| formula | symmetry | system | theory | remark | (0/−) charge transition level above the VBM [eV] |
|---|---|---|---|---|---|
| Be27PoS26 | P3m1 | Mg on S's site | ML-r2SCAN+rVV10 with HSE06 band edges | further charges may be stable | 2.4 |
| AgCd2AlTe4 | Pbam | Na on Cd's site | ML-HSE06 | further charges may be stable | 0.0 |
| monoclinic Y₂OS₂ | P2₁/c | vanadium on the Y site | ML-HSE06 | further charges may be stable | 2.0 |
| tetragonal BaS₃ | P4̄2₁m | Cl on the S site (Cl_S) | ML-DD-RSH-CAM | further charges may be stable | 1.4 |
| tetragonal CaWO₄ | I4₁/a | N on the O site (N_O) | ML-HSE06 | further charges may be stable | 2.3 |
| ZnAl2GeN4 | I-42m | Mg on Al's site | ML-HSE06 | further charges may be stable | 0.6 |
| tetragonal MgCdZn₂Te₄ | I4̄2m | Ag on the Cd site (Ag_Cd) | ML-r2SCAN+rVV10 with HSE06 band edges | further charges may be stable | 0.3 |
| B4As3P | I-42m | P vacancy | ML-r2SCAN+rVV10 with HSE06 band edges | further charges may be stable | 1.1 |
| rhombohedral MgIn₂Se₂S₂ | R3̄m | N on the S site (N_S) | ML-HSE06 | further charges may be stable | 0.8 |
| orthorhombic Ag₂CdGeS₄ | Pmn2₁ | missing S atom (v_S) | ML-DD-RSH-CAM | further charges may be stable | 1.9 |
| monoclinic BaY₄Si₅O₁₇ | P2₁/m | Al on the Si site (Al_Si) | ML-r2SCAN with HSE06 band edges | further charges may be stable | 1.4 |
| orthorhombic Rb₄Ag₂BiSb | Amm2 | Sr on the Rb site (Sr_Rb) | ML-HSE06 | further charges may be stable | 1.7 |
| monoclinic MgMoO₄ | C2/m | H in an interstitial position (Hᵢ) | ML-r2SCAN with HSE06 band edges | further charges may be stable | 4.8 |
| cubic Ga₄SbAs₃ | P4̄3m | Mg on the Ga site (Mg_Ga) | ML-DD-RSH-CAM | further charges may be stable | 0.0 |
| Sr2SnSiP4 | I41/amd | Sb on Sn's site | ML-r2SCAN with HSE06 band edges | further charges may be stable | 1.1 |
| tetragonal Cu₂ZnSnS₄ | I4̄ | Rh on the Sn site (Rh_Sn) | ML-r2SCAN with HSE06 band edges | further charges may be stable | 0.9 |